# Surrogate-model predictions for materials that may not exist

We ran ML-r²SCAN on AuRh on amorphous ZrO2 (remark: a learned potential made the glass) and found that its unrelaxed work of separation is 0.87 J/m².